At the ML-r²SCAN level, Ca₆Ti₁₀MoN₁₇ (C2/m) shows a bulk modulus B of 212 GPa.
According to ML-PBEsol, Nb2Ru2C3 (C2/m) has a bulk modulus B of 274 GPa.
At the ML-r²SCAN level, CeMn2GeN (Pm) shows a bulk modulus B of 85 GPa.
According to ML-r²SCAN, Sc₃Cu₄Sn₂ (P-62m) has a bulk modulus B of 99 GPa.
At the ML-r²SCAN+rVV10 level, CaYTeSe (R3m) shows a bulk modulus B of 60 GPa.
At the ML-r²SCAN+U level, SrCd3Mn8O16 (P1) shows a bulk modulus B of 143 GPa.
At the ML-r²SCAN+rVV10 level, NaSiGe₂Te₇ (C2/c) shows a bulk modulus B of 17.3 GPa.
At the ML-r²SCAN+U level, PO(OH) (Pc) shows a bulk modulus B of 12.9 GPa.
According to ML-r²SCAN+U, Li₄Hg₂O₃ (P3) has a bulk modulus B of 56 GPa.
According to ML-r²SCAN, WCoPt (P6₃/mmc) has a bulk modulus B of 282 GPa.
According to ML-r²SCAN, Ti3Si3N (Cmcm) has a bulk modulus B of 168 GPa.
At the ML-r²SCAN+rVV10 level, PS (Pbcn) shows a bulk modulus B of 18.1 GPa.
According to ML-r²SCAN, LiAlTi2V2O8 (C2221) has a bulk modulus B of 173 GPa.
According to ML-r²SCAN, Fe₃V₂Te (I4/mmm) has a bulk modulus B of 76 GPa.
According to ML-r²SCAN, Sc₂₁In₄Cu₃Pd₁₂ (P1) has a bulk modulus B of 97 GPa.
According to ML-r²SCAN, La₈B₁₆Ir₂₁Rh₃ (P-1) has a bulk modulus B of 220 GPa.
According to ML-r²SCAN, Pt2CoSn (Pmmm) has a bulk modulus B of 189 GPa.
At the ML-r²SCAN level, MgW₂Ge₂ (I4/mmm) shows a bulk modulus B of 156 GPa.
According to ML-r²SCAN, Y₂Co₂₁Pt₄Rh (Pmc2₁) has a bulk modulus B of 182 GPa.
At the ML-r²SCAN level, ZrZn₃Mo₂S₂O₁₅ (P-31m) shows a bulk modulus B of 127 GPa.
At the ML-r²SCAN level, MgBe₅I₁₂ (I222) shows a bulk modulus B of 8.0 GPa.
According to ML-r²SCAN, Sn₄NiRh₃ (C2/m) has a bulk modulus B of 137 GPa.
According to ML-r²SCAN, GaTaO₃ (Pmn2₁) has a bulk modulus B of 73 GPa.
At the ML-r²SCAN level, Y₃Cu₃Zn (C2/m) shows a bulk modulus B of 74 GPa.
At the ML-r²SCAN+rVV10 level, CdSn9Ge6S16 (P21/c) shows a bulk modulus B of 29.4 GPa.
At the ML-r²SCAN level, beta-Cs₂SO₄ shows a bulk modulus B of 27.7 GPa.
At the ML-r²SCAN level, SrCa₂Hf₂TiO₉ (Amm2) shows a bulk modulus B of 173 GPa.
At the ML-r²SCAN+rVV10 level, Au₄SnBi₂Sb (I4/mmm) shows a bulk modulus B of 91 GPa.
At the ML-r²SCAN level, Ca₂Sc₄Fe₂Ge₄C (C2/m) shows a bulk modulus B of 77 GPa.
At the ML-r²SCAN+rVV10 level, Hf₇H₅O₂I (P2₁) shows a bulk modulus B of 112 GPa.
At the ML-LDA level, BaIn₂Sb (Cmcm) shows a bulk modulus B of 39.6 GPa.
At the ML-r²SCAN level, Nb₄CoSi (P4/mcc) shows a bulk modulus B of 204 GPa.